Rough figures, taken from calculations and perturbed at random

| Formula | Case | Theory | Distance of the 0/-3 level below the conduction band [eV] |
|---|---|---|---|
| monoclinic ZrO2 | N on the O sublattice and a single Mg atom replacing Zr side by side | approximate HSE06 | 2.67 |